Values estimated by a neural network for materials that may not exist (not calculations).

TiAl/diamond(110) interface
functional: ML-r2SCAN with HSE06 band edges
remark: this method failed a lab check
electron barrier: 4.4 eV